## mercury fluoride (HgF₂) (Pnma, No. 62), (100) surface plane, from the bulk band edges
ML-r²SCAN results
IP: 8.33 eV

## mercury zirconium sulfide (Hg₂Zr₂S₆) (R3̄, No. 148)
ML-r²SCAN and r²SCAN+rVV10 results
low-frequency dielectric constant: 29.1

## P-3m1 ZrTe2(0001) on Pnma LaGaO3(110)
ML-r²SCAN+rVV10 results
remark: this method failed a lab check
ideal work of separation (W_sep): 0.32 J m-2

## C₆H₆O₅S (P2₁/c, No. 14)
ML-HSE results
predicted VBM–CBM gap: 4.08 eV

## Zr4Ni (P-1)
ML-r²SCAN results
bulk elastic modulus: 100 GPa

## sodium barium uranium sulfide (Na₃Ba₂US₆) (C2/m, No. 12)
ML-DD-r²SCANH with spin-orbit coupling results
predicted VBM–CBM gap: 3.21 eV

## Pd-Pt-Au-Zn compound PdPtAuZn (P4mm, No. 99)
ML-r²SCAN results
ΔEf: -0.36 eV/atom

## Sr-Mn-Os-V compound Sr₂MnOsV₆ (R3̄, No. 148)
ML-HSE results
predicted VBM–CBM gap: 0.00 eV

## amorphous SiO₂-HfO₂ (molar ratio 56:44)
ML-r²SCAN+rVV10 results
remark: a learned potential made the glass
formation energy E_f: -3.25 eV/atom

## amorphous Y₂₄Se₇₆ (at.%)
ML-r²SCAN results
remark: a learned potential made the glass
ε(0): 16.0

## Fd-3m Bi2Ir2O7(111) on I4/mmm Ca4Sb2O(001)
ML-r²SCAN+rVV10 with HSE06 band edges results
remark: this method failed a lab check
Schottky barrier to the conduction band: 1.09 eV

## Sn2HfO6 (P42/mnm), (301) surface
ML-r²SCAN results
surface energy per unit area: 1.55 J m-2

## RhTe contact to GaAs(110)
ML-r²SCAN with HSE06 band edges results
remark: this method failed a lab check
Schottky barrier to the conduction band: 0.75 eV

## C15H12ClN3O (P-1)
ML-r²SCAN+rVV10 results
ΔEf: -0.05 eV/atom

## ZnNi₂H₆C₂S₂N₈ (P1̄, No. 2)
ML-r²SCAN+rVV10 results
effective mass of electrons: 7.5 m0

## strontium scandium indium oxide (SrSc₂In₄O₁₀) (P2₁/c, No. 14), calculated at 300 K
ML-r²SCAN results
lattice thermal conductivity without isotope scattering: 2.72 W m⁻¹ K⁻¹

## H₂I₃O₉Rb (P3̄1m, No. 162), calculated at 300 K
ML-r²SCAN results
lattice thermal conductivity without isotope scattering: 1.16 W m⁻¹ K⁻¹

## copper nickel fluoride (CuNiF₄) (Pc, No. 7)
ML-r²SCAN+U results
predicted VBM–CBM gap: 2.21 eV

## Sc-V-Pd compound ScV₂Pd₉ (P4/mmm, No. 123), (110) surface plane
ML-r²SCAN results
work function: 4.38 eV

## crystalline TaTc/HfSiO₄ interface
ML-r²SCAN results
remark: a learned potential made the glass
unrelaxed W_sep: 2.12 J m-2

## P21/m MoTe2(001) on P-421m BaS3(100), fit 2
ML-r²SCAN+rVV10 with HSE06 band edges results
remark: this method failed a lab check
Schottky barrier to the conduction band: 1.29 eV

## strontium yttrium cobalt oxide (Sr₂YCoO₅) (Pbcm, No. 57)
ML-r²SCAN+U results
predicted VBM–CBM gap: 1.55 eV

## iron scandium titanium oxide (FeScTiO₅) (Cmc2₁, No. 36)
ML-r²SCAN+U and HSE06 results
low-frequency dielectric constant: 20.2

## Hf2Ga3 (Pmmn), (011) surface
ML-r²SCAN+rVV10 results
surface energy per unit area: 1.85 J m-2